Please note that all values here are machine-learned estimates of the indicated method's results, not actual calculations or measurements. Some random noise has been added.

The value we adopt for the surrogate r2SCAN+rVV10 relaxed adhesion energy (work per area to split the interface, minimized over which surface keeps the impurity) of an overlayer of Ir(001) on TiN(001) (rock salt structure) with 5.0 F atoms per square nanometre at the buried interface (remark: this method has passed no lab check, and failed one on pairs that react) is 0.98 J/m².
When PdCoO2(01-12) (delafossite structure) covered first with O impurities at 4.4e14 cm⁻² and then with Pd(001) (remark: not checked against measurements) is treated with surrogate r2SCAN, the interfacial work of separation is about 1.5 J/m².
For an overlayer of Ag(111) on Hf-ended HfB2(0001) (aluminium diboride structure) with F at 11.8 atoms per nm² at the buried interface (remark: this method has passed no lab check, and failed one on pairs that react), the surrogate r2SCAN+rVV10 relaxed separation work is 0.3 J/m².
For the relaxed interfacial work of separation of an overlayer of Al3Sc(111) on C40-type TaSi2(0001) with B at an areal density of 2.5 nm^-2 at the buried interface (remark: not checked against measurements), surrogate r2SCAN yields 3.0 J/m².
Checked the surrogate r2SCAN work of separation for a film of W(110) on rock salt-type ZrC(001) with 13.6 F atoms per square nanometre at the interface (remark: not checked against measurements) and got 0.75 J/m2.
Surrogate r2SCAN predicts the film-substrate work of separation (including relaxation, with the impurity remaining on the surface where it is more stable) for TiAl(101) bonded to Ti-ended Ti2SnC(0001) (211 MAX structure) with 11.6 atoms/nm² of B in between (remark: not checked against measurements) to be 4.4 J/m².
